amorphous La54Si46 oxide was studied in ML-DFT-r2SCAN (remark: a learned potential made the glass), where its static dielectric constant equals 15.
Within ML-DFT-r2SCAN, non-crystalline zirconium niobium lutetium oxide (Zr$_{0.78}$Nb$_{0.15}$Lu$_{0.07}$O$_{2.04}$) (remark: a learned potential made the glass) is found to have a static dielectric constant of 23.
Within ML-DFT-r2SCAN, non-crystalline germanium silicon oxide (Ge$_{0.56}$Si$_{0.44}$O$_{2}$) (remark: a learned potential made the glass) is found to have a static dielectric constant of 4.7.
Within ML-DFT-r2SCAN, non-crystalline hafnium strontium indium gallium oxide (Sr/(Hf+Sr+In+Ga) = 0.38, In/(Hf+Sr+In+Ga) = 0.09, Ga/(Hf+Sr+In+Ga) = 0.07) (remark: a learned potential made the glass) is found to have a static dielectric constant of 15.